Predictions of a model fitted to DFT for real and hypothetical materials:

With ML-r2SCAN, we obtain for SrHfCd3Au5 in R-3m a D(EF) of 0.41 per eV per atom. With ML-r2SCAN, we obtain for BaZnSi2N4 in C2 a crystal density of 5.1 g/cc. Calculations on Ba₂CdIn₂As₄ (barium cadmium indium arsenide) in C2/m with ML-r2SCAN+rVV10 shifted to the HSE06 gap yield a n(589 nm) of 4.1. Calculations on intermetallic Y₂Mg₇Bi in P4̄m2 with ML-r2SCAN yield a bulk modulus (K) of 43 GPa.